Surrogate-model predictions (not first-principles results):

ML-r²SCAN+rVV10 run on monoclinic C4H4CuN2O4Re [#14] finished: hole mass = 7.0 m_e
ML-r²SCAN+rVV10 run on orthorhombic Li1 Na2 P1 [#63] finished: hole mass = 1.05 m_e
ML-r²SCAN+U run on Na7LiFe8O16 [R-3m] finished: hole mass = 2.65 m_e
ML-r²SCAN+U run on hexagonal Ba1 Ca1 O6 Zn2 [#187] finished: hole mass = 2.40 m_e
ML-r²SCAN+rVV10 run on orthorhombic K2 Pu1 S4 Y1 [#31] finished: hole mass = 6.5 m_e
ML-r²SCAN+rVV10 run on cubic In1 Mo4 Se8 [#216] finished: hole mass = 5.7 m_e
ML-r²SCAN+rVV10 run on monoclinic C11H15BINO4 [#4] finished: hole mass = 7.2 m_e
ML-r²SCAN+rVV10 run on monoclinic F8 Pu1 Se2 [#12] finished: hole mass = 7.1 m_e
ML-r²SCAN+U run on Mn3CoTe6S2O24F8 [P-1] finished: hole mass = 10.5 m_e
ML-r²SCAN+rVV10 run on triclinic B5H10C5Br2O2 [#1] finished: hole mass = 7.4 m_e
ML-HSE06 hybrid DFT run on orthorhombic B2 O6 Si1 Sr1 [#72] finished: hole mass = 2.44 m_e
ML-r2SCAN meta-GGA run on monoclinic Ca1 Cu2 Mn3 O34 Ti13 [#13] finished: hole mass = 19.0 m_e
ML-r²SCAN, without spin-orbit coupling, averaged at 300 K, over all directions run on triclinic O4 Ti1 Tl4 [#2] finished: mean hole mass = 1.80 mₑ
ML-r2SCAN meta-GGA run on Dy2Te4MoO14 [P-1] finished: hole mass = 4.1 m_e
ML-r2SCAN meta-GGA run on orthorhombic Cs1 Cu1 O8 Se2 [#62] finished: hole mass = 7.0 m_e
ML-r²SCAN+rVV10 run on monoclinic B1 Cl1 O7 Tm4 [#11] finished: hole mass = 4.1 m_e
ML-r²SCAN+rVV10 run on CdSiTe3 [C2/m] finished: hole mass = 0.62 m_e
ML-HSE06 with spin-orbit coupling where it matters, averaged at 300 K, over all directions run on Mg2Sn2As3P [C2] finished: mean hole mass in HSE06 = 0.46 mₑ
ML-r2SCAN meta-GGA run on Ba3ZrTa4O15 [P4/mbm] finished: hole mass = 2.47 m_e
ML-r2SCAN meta-GGA run on orthorhombic Cs1 F5 Ge1 [#74] finished: hole mass = 11.2 m_e
ML-r²SCAN+rVV10 run on trigonal Cu1 I1 S2 Zn2 [#156] finished: hole mass = 0.99 m_e
ML-r2SCAN meta-GGA run on LiTiRhGe [F-43m] finished: hole mass = 0.88 m_e
ML-r²SCAN+U run on monoclinic Co1 F5 Sb1 [#15] finished: hole mass = 12.6 m_e
ML-r2SCAN meta-GGA run on La2S6O21 [P-1] finished: hole mass = 26.4 m_e